Approximate values from a learned model for known or invented materials.

ML-DFT (r2SCAN) gives AlN3Sc2 in Pnma a m_e* (DOS) of 0.86 m0.
ML-DFT (r2SCAN) predicts that Br8Li6Zn in Fm-3m has a m_e* (DOS) of 0.57 m0.
ML-r2SCAN+rVV10 predicts that Cl5CsDyInK2S in P2/m has a m_e* (DOS) of 1.95 m0.
ML-r2SCAN+rVV10 gives Ta2SbO6F in Imma a m_e* (DOS) of 1.42 m0.
ML-DFT (r2SCAN) gives BaF5Ga in P21/c a m_e* (DOS) of 0.56 m0.
ML-r2SCAN+U+rVV10 gives C4H6Te2O6 in P21/c a m_e* (DOS) of 5.1 m0.
ML-r2SCAN+rVV10 gives Na5TlCl8 in P4/mmm a m_e* (DOS) of 0.73 m0.
ML-DFT (r2SCAN) predicts that Li5LuO4 in I-4m2 has a m_e* (DOS) of 0.59 m0.
ML-r2SCAN+U predicts that Sr2MnGe4PdO12 in P-1 has a m_e* (DOS) of 2.42 m0.
ML-r2SCAN+rVV10 gives C6H6AgLiO3S in P21/c a m_e* (DOS) of 4.7 m0.
ML-r2SCAN+rVV10 gives Ba3S7Se2 in C2/c a m_e* (DOS) of 1.53 m0.
ML-r2SCAN+rVV10 gives F11OSn2Ta in P-1 a m_e* (DOS) of 0.98 m0.
ML-DFT (r2SCAN) predicts that BrCa2ClH2O2 in P3m1 has a m_e* (DOS) of 0.41 m0.
ML-r2SCAN+rVV10 predicts that Cl4MgNa2 in Pnma has a m_e* (DOS) of 0.44 m0.
ML-r2SCAN+rVV10 predicts that C6H6AgSeO3S in P21/c has a m_e* (DOS) of 5.1 m0.
ML-r2SCAN+U gives As8Mn9O48Sc4V3 in C2 a m_e* (DOS) of 3.8 m0.